Crystal, Symmetry, Functional, Bulk modulus [GPa]
Mg3Au4Ga2, P-3m1, ML-r2SCAN, 94